All results below come from a machine-learned surrogate that estimates what the named method would give; none is a calculation or measurement. Some random noise has been added.

ML-estimated DFT-HSE06 | the complex formed by chromium incorporated on the gallium sublattice and an interstitial gold atom in InGaZnO4 (P2/m, ordered arrangement of the alloy atoms) | binding energy E_b for neutral defects (energy released on pairing) | about -0.3 eV
Density functional theory with ML-estimated DFT-HSE06 puts the binding energy of the complex (energy released on pairing) for neutral pair from neutral constituents for the Ni–Sb complex (Ni_i–Sb_As) in GaAs at about 0.5 eV.
Applied to MoB(112) covered first with B at a dose of 5.2e14 cm^-2 and then with Pd(111) (remark: this method has passed no lab check, and failed one on pairs that react), ML-estimated r2SCAN+rVV10 gives the relaxed film-substrate work of separation as 3.38 J m-2.
For the work of separation (relaxed, with the impurity staying on whichever surface gives the lower energy) for B-terminated TaB2(0001) covered first with 4.0 atoms/nm² of H and then with In(101) (remark: this method has passed no lab check, and failed one on pairs that react), the ML-estimated r2SCAN+rVV10 value is about 1.2 J m-2.
Note on the Cr(110)/TaN-terminated ε-TaN-structured TaN(11-21) boundary decorated with 11.4 P atoms per square nanometre (remark: this method has passed no lab check, and failed one on pairs that react): separation energy per unit area (after relaxation, impurity kept on the side that minimizes the energy) with ML-estimated r2SCAN+rVV10 is about 1.84 J m-2.
Next is an interstitial Cr atom at the interface of Cr3Ge on Ge(111) (remark: an idealized interface), where ML-estimated DFT-r2SCAN puts the bulk-to-interface transfer energy (dopant energy at the best interface site minus that in the semiconductor) at -3.3 eV.
In the case of an extra Zn atom between lattice sites at the interface of LaS on Ge(100) (remark: an idealized interface), the segregation energy (minimum dopant energy over interface sites minus its energy within the semiconductor) from ML-estimated DFT-r2SCAN is -1.7 eV.
The ML-estimated DFT-HSE06 result for the pairing energy for neutral defects (> 0 is attractive) of Au on Ge's site next to interstitial F in zinc-blende SiGe (F-43m, an ordered alloy) is about 0.88 eV.
In the case of a chromium–rhenium defect pair (Crᵢ–Re_{B}) in h-BN, the association energy for neutral pair from neutral constituents (energy cost of separating the pair) from ML-estimated DFT-HSE06 is about 1.9 eV.
